Estimates for ideal, clean interfaces

## I4/m Ti4O5(100) on P63/mcm Y5Ge3(10-10)
estimated r2SCAN+rVV10 results
work per unit area to separate the interface into two free surfaces: 2.46 J/m²

## P-6m2 TaN(10-10) on Imma Zn2SnO4(001) [spinel (100)]
estimated r2SCAN+rVV10 results
remark: this method failed a lab check: work of separation
work per unit area to separate the interface into two free surfaces: 1.8 J/m²

## Imm2 Cu2GeTe3(101) on P63mc InN(0001)A
estimated r2SCAN+rVV10 results
remark: this method failed a lab check: work of separation
work per unit area to separate the interface into two free surfaces: 2.32 J/m²

## cubic RhSi (110) deposited on rhombohedral Y$_{6}$WO$_{12}$ (01$\bar{1}$2)
estimated r2SCAN+rVV10 results
remark: this method failed a lab check: work of separation
work per unit area to separate the interface into two free surfaces: 1.9 J/m²